Values estimated by a neural network for known or invented materials:

Within ML-HSE06, YNa<sub>9</sub>O<sub>6</sub> (space group I4/m) is found to have an α<sub>e</sub> of 21 Å³ per formula unit.

Within ML-r²SCAN+rVV10 with HSE06 band edges, the RbNdS<sub>2</sub>(10-14)/BaMg<sub>2</sub>P<sub>2</sub>(10-11) interface (remark: 4f levels left out) is found to have a conduction band lineup (RbNdS<sub>2</sub> measured from BaMg<sub>2</sub>P<sub>2</sub>) of 0.0 eV.

CrSn(AsO4)2 (space group P21/m) was studied in ML-r²SCAN+U, where its F<sub>vib</sub>(200 K) equals 64 meV/atom.

Ti<sub>2</sub>Pt<sub>3</sub>Si<sub>2</sub> (space group C2/m) was studied in ML-r²SCAN, where its longitudinal elastic wave velocity (v<sub>l</sub>) equals 5.1 km/s.

La5GeSb2Te4 (space group R-3m) was studied in ML-r²SCAN+rVV10, where its negative of the ratio of the real to the imaginary part of the permittivity at 633 nm equals 0.0.

GaAg (space group Cmcm) was studied in ML-r²SCAN, where its ρ<sub>0λ</sub> product equals 11 ×10⁻¹⁶ Ω m².

Ag<sub>2</sub>CoMo (space group Pbam) was studied in ML-r²SCAN, where its figure of merit ρλ along the optimal transport axis equals 12 ×10⁻¹⁶ Ω m².

Within ML-r²SCAN and r²SCAN+rVV10, K3As2Te4 (space group P21/c) is found to have a highest polar longitudinal optical phonon frequency of 245 cm-1.

ordered BaTa<sub>2</sub>Si<sub>1.5</sub>Ge<sub>3.5</sub>Ni<sub>2</sub> (space group Cm) was studied in ML-r²SCAN, where its interband contribution to ε<sub>2</sub> at 1.25 eV equals 23.

Within ML-r²SCAN, Nb<sub>4</sub>WC<sub>3</sub>(10-17) surface (space group R-3m) is found to have a mean of the two principal surface stresses (tension positive) of 2.7 N/m.

Within ML-r²SCAN+U+rVV10, FeScKCl<sub>6</sub> (space group C2) is found to have a separation between the lowest conduction band and the next one of the same spin of 0.1 eV.

GaCu<sub>3</sub>Rh (space group P2<sub>1</sub>3) was studied in ML-r²SCAN, where its optical dielectric constant (imaginary part, 633 nm) equals 20.

Within ML-HSE06, Cu<sub>3</sub>SrO<sub>4</sub>(111) surface (space group Cmmm) (from the bulk band edges) is found to have an electron affinity (EA) of 3.1 eV.

Cu<sub>11</sub>PtCa (space group C2/m) was studied in ML-r²SCAN, where its D<sub>calc</sub> equals 9.0 g/cm^3.

Pd<sub>10</sub>YSr (space group Pmmm) was studied in ML-r²SCAN, where its optical dielectric constant (imaginary part, 633 nm) equals 19.

Within ML-r²SCAN, Y<sub>5</sub>Ge<sub>2</sub>P<sub>2</sub> (space group P2<sub>1</sub>/m) is found to have a lowest plasmon frequency of 15 eV.